SrTiO3(100) (Pm-3m)/SrCO3(101) (Pnma) heterojunction by ML-r2SCAN+rVV10 with HSE06 band edges -> valence band discontinuity ΔE_v (positive if higher in SrTiO3) 0.71 eV